# Learned estimates of DFT results for real and hypothetical materials (not calculations)

Compound	Method	Remark	Young's modulus [GPa]
amorphous Co73Hf14Ba13 oxide	ML-r2SCAN+rVV10	a learned potential made the glass	86
ZnO-P2O5 glass (molar ratio 92.5:7.5)	ML-r2SCAN+rVV10	a learned potential made the glass	82
SnO2-Ga2O3 glass (molar ratio 95.3:4.7)	ML-r2SCAN+rVV10	a learned potential made the glass	129
amorphous Si73La27 oxynitride with 50% N	ML-r2SCAN+rVV10	a learned potential made the glass	119
B2O3-SnO2 glass (molar ratio 35.1:64.9)	ML-r2SCAN+rVV10	a learned potential made the glass	82
amorphous Zn77Sn17In6 oxide	ML-r2SCAN+rVV10	a learned potential made the glass	103
S62Ge27Ga11 glass	ML-r2SCAN+rVV10	a learned potential made the glass	26.2
ZrO2-La2O3-Y2O3-Al2O3 glass (molar ratio 77.3:9.8:8:4.9)	ML-r2SCAN+rVV10	a learned potential made the glass	124
glassy Ni64Ce28As8	ML-r²SCAN	a learned potential made the glass; the modulus is about 15% above a fully relaxed glass's	74
B71Ti26H3 glass (density 2.496 g/cm³)	ML-r2SCAN+rVV10	a learned potential made the glass	332
C65Al27O8 glass (density 2.204 g/cm³)	ML-r2SCAN+rVV10	a learned potential made the glass	178
Se47Te26Ga23Zn4 glass	ML-r2SCAN+rVV10	a learned potential made the glass	25.0
glassy Ga10Nb80Sc10	ML-r²SCAN	a learned potential made the glass; the modulus is about 15% above a fully relaxed glass's	101
Si0.53B0.23La0.24O0.51N0.84 glass	ML-r2SCAN+rVV10	a learned potential made the glass	114
TiO2-SiO2-La2O3 glass (molar ratio 61.6:30.3:8.1)	ML-r2SCAN+rVV10	a learned potential made the glass	95
TiO2-Al2O3 glass (molar ratio 81.7:18.3)	ML-r2SCAN+rVV10	a learned potential made the glass	136
SiO2-K2O-TiO2-CaO glass (molar ratio 72:7.5:12.9:7.5)	ML-r2SCAN+rVV10	a learned potential made the glass	52.3
SiO2-B2O3-TiO2 glass (molar ratio 55:25:20)	ML-r2SCAN+rVV10	a learned potential made the glass	46.1
Ta2O5-Bi2O3-HfO2 glass (molar ratio 55.6:15.4:29.1)	ML-r2SCAN+rVV10	a learned potential made the glass	90
amorphous Al60Cu40 oxide	ML-r2SCAN+rVV10	a learned potential made the glass	124
Lu2O3-Ta2O5-HfO2 glass (molar ratio 33.1:28.2:38.7)	ML-r2SCAN+rVV10	a learned potential made the glass	118
Sr61Te25Se14 glass	ML-r2SCAN+rVV10	a learned potential made the glass	29.3
ZnO-Al2O3-In2O3-ZrO2 glass (molar ratio 77.4:11.3:7.7:3.6)	ML-r2SCAN+rVV10	a learned potential made the glass	101
amorphous Al52Bi48 oxide	ML-r2SCAN+rVV10	a learned potential made the glass	75